Estimated by a model fitted to DFT

ML-r²SCAN+rVV10 predicts that Nb2Se3(10-1)/Sr3SiO(100) (remark: this method failed a lab check: work of separation) has a W_sep of 1.1 J m⁻².

ML-r²SCAN+rVV10 gives Ir3Ge7(100)/barium sulfide (100) (remark: this method failed a lab check: work of separation) a W_sep of 0.8 J m⁻².

ML-r²SCAN+rVV10 predicts that BaNbO3(100)/indium(001) has a W_sep of 1 J m⁻².

ML-r²SCAN+rVV10 gives tantalum disulfide (0001)/yttrium tetraboride (110) a W_sep of 1.9 J m⁻².

ML-r²SCAN+rVV10 predicts that TaMoN(001)/silver orthosilicate (111) (remark: this method failed a lab check: work of separation) has a W_sep of 1.6 J m⁻².

ML-r²SCAN+rVV10 gives potassium(110)/niobium-tin(110) a W_sep of 1.2 J m⁻².

ML-r²SCAN+rVV10 predicts that cadmium(0001)/nickel diantimonide (101) has a W_sep of 1 J m⁻².

ML-r²SCAN+rVV10 predicts that Sn(100) on SiO2(101) (α-cristobalite structure) (remark: this method failed a lab check: a work of adhesion's change between two substrates) has a W_sep of 0.3 J m⁻².

ML-r²SCAN+rVV10 predicts that hexagonal carbon(0001)/PtCoO2(0001) has a W_sep of 1.4 J m⁻².

ML-r²SCAN+rVV10 gives scandium arsenide (100)/tungsten carbide (10-11) a W_sep of 3 J m⁻².

ML-r²SCAN+rVV10 gives Pm-3m NiAl(110) on I4/mcm Cr5B3(112) a W_sep of 4.2 J m⁻².

ML-r²SCAN+rVV10 gives Sr2Ru3O10(10-1)/gallium phosphide (110) (remark: this method failed a lab check: work of separation) a W_sep of 2 J m⁻².

ML-r²SCAN+rVV10 gives tungsten ditelluride (001)/palladium monogermanide (111) a W_sep of 1.1 J m⁻².

ML-r²SCAN+rVV10 gives Pm-3m ThRh3(100) on Im-3m Cr(100) a W_sep of 6.3 J m⁻².

ML-r²SCAN+rVV10 predicts that I4/mcm Cr5B3(112) on I41md TaAs(101) has a W_sep of 4 J m⁻².

ML-r²SCAN+rVV10 predicts that P6/mmm ThIr5(0001) on P-3m1 CaCd2Sb2(10-11) (remark: this method failed a lab check: work of separation) has a W_sep of 2.7 J m⁻².

ML-r²SCAN+rVV10 gives Fd-3m YIr2(110) on Pnma SrRuO3(100) a W_sep of 3.3 J m⁻².

ML-r²SCAN+rVV10 gives Mo2GaC(0001)/sodium(100) a W_sep of 1.6 J m⁻².

ML-r²SCAN+rVV10 predicts that pentatantalum trisilicide (211)/thorium(100) has a W_sep of 3.1 J m⁻².

ML-r²SCAN+rVV10 gives diyttrium carbide (0001)/titanium diboride (10-11) a W_sep of 2.8 J m⁻².

ML-r²SCAN+rVV10 predicts that titanium trialuminide (001)/AgScSe2(10-14) (remark: this method failed a lab check: work of separation) has a W_sep of 1.9 J m⁻².

ML-r²SCAN+rVV10 gives Pd2Ge(10-10)/lanthanum oxyfluoride (100) (remark: this method failed a lab check: work of separation) a W_sep of 0.8 J m⁻².

ML-r²SCAN+rVV10 predicts that dititanium nitride (110)/Ta2GaC(0001) has a W_sep of 4.1 J m⁻².

ML-r²SCAN+rVV10 predicts that dysprosium dihydride (110)/Li2CeP2(0001) (remark: this method failed a lab check: work of separation) has a W_sep of 1 J m⁻².